Surrogate-model predictions

silicon, defect pair of an interstitial Li atom and an interstitial Cr atom by surrogate DFT-HSE06 => binding energy (positive if they attract) (Cr_i(0) + Li_i(+1) → Cr_i–Li_i(+1)) 0.34 eV
rutile titania, defect pair of a K-on-Ti substitution and a Br-on-O substitution by estimated DFT-HSE06 => binding energy (positive if they attract) (between neutral defects) 3.34 eV
zinc-blende SiGe (F-43m), Fe on Si's site next to Sn on Ge's site, an ordered alloy by ML-predicted DFT-HSE06 => binding energy (positive if they attract) (Fermi level at the conduction band's bottom) 0.15 eV
beta-Ga2O3 (C2/m), S on O's site next to Te on O's site by ML-estimated DFT-HSE06 (remark: shallow levels aren't counted) => transition level above valence band (+5/+4) 0.43 eV
aluminum nitride, aluminum divacancy by ML-DFT-HSE06 => binding energy (positive if they attract) (v_Al(-1) + v_Al(0) → v_Al–v_Al(-1)) 0.78 eV
gallium(III) nitride, defect pair of a vacant N site and a Sr-on-Ga substitution by estimated DFT-HSE06 (remark: shallow levels aren't counted) => transition level above valence band (+2/0) 1.04 eV
HfSiO4 (I41/amd), Ag on Si's site next to Re on Hf's site by estimated DFT-HSE06 => binding energy (positive if they attract) (Ag_Si(-2) + Re_Hf(+1) → Ag_Si–Re_Hf(-1)) 2.2 eV
wurtzite ZnO (P63mc), P on Zn's site next to Re on Zn's site by ML-estimated DFT-HSE06 => binding energy (positive if they attract) (P_Zn(+1) + Re_Zn(+1) → P_Zn–Re_Zn(+2)) -0.04 eV
3C-SiC (F-43m), O on C's site next to interstitial Fe by ML-predicted DFT-HSE06 (remark: shallow levels aren't counted) => transition level above valence band (+1/0) 1.94 eV
gallium(III) arsenide, defect pair of a Ta-on-Ga substitution and a N-on-As substitution by ML-predicted DFT-HSE06 => binding energy (positive if they attract) (Fermi level at the conduction band's bottom) 0.5 eV
gallium antimonide, vacancy-mediated Ti diffusion on the Ga sublattice, singly positive by ML-DFT-r2SCAN => migration barrier 1.81 eV
monoclinic zirconium dioxide, N_i migration, singly negative by surrogate DFT-r2SCAN => migration barrier 1.94 eV
beta-silicon nitride, defect pair of a Ti-on-Si substitution and a Li-on-Si substitution by ML-predicted DFT-HSE06 => binding energy (positive if they attract) (between neutral defects) 0.45 eV
monoclinic hafnia, defect pair of a Sn-on-Hf substitution and a Na-on-Hf substitution by estimated DFT-HSE06 => binding energy (positive if they attract) (between neutral defects) 0.31 eV
h-boron nitride, defect pair of an interstitial Cl atom and a B antisite on the N site by surrogate DFT-HSE06 => binding energy (positive if they attract) (B_N(0) + Cl_i(+1) → B_N–Cl_i(+1)) 2.03 eV
magnesia, Ba_i migration, doubly positive by ML-predicted DFT-r2SCAN => migration barrier 2.41 eV